Machine-learning estimates, not calculations

## hexagonal LaZn$_5$(11$\bar{2}$1) grown on hexagonal Ru(10$\bar{1}$0)
estimated r2SCAN+rVV10 results
work of interfacial separation: 3.82 J m⁻²

## P63/mmc Re(0001) on P4/ncc Sr3SiO5(110)
estimated r2SCAN+rVV10 results
remark: this method failed a lab check: work of separation
work of interfacial separation: 1.25 J m⁻²

## hexagonal TaSi$_2$(0001) grown on orthorhombic BaZnOS(011)
estimated r2SCAN+rVV10 results
remark: this method failed a lab check: work of separation
work of interfacial separation: 1.27 J m⁻²

## cubic PtAl(111) grown on cubic V$_3$Sn(111)
estimated r2SCAN+rVV10 results
work of interfacial separation: 4.65 J m⁻²

## P6/mmm ScB2(11-20) on Pmmn Cu3Sn(100)
estimated r2SCAN+rVV10 results
work of interfacial separation: 3.08 J m⁻²

## tetragonal Ti$_2$N(110) grown on orthorhombic ZrPtGe(001)
estimated r2SCAN+rVV10 results
work of interfacial separation: 4.38 J m⁻²

## Pm-3m CuAu3(100) on P63/mmc Cd(10-11)
estimated r2SCAN+rVV10 results
work of interfacial separation: 2.42 J m⁻²

## hexagonal PdTe(10$\bar{1}$0) grown on monoclinic MgV$_2$O$_6$(001)
estimated r2SCAN+rVV10 results
remark: this method failed a lab check: work of separation
work of interfacial separation: 0.25 J m⁻²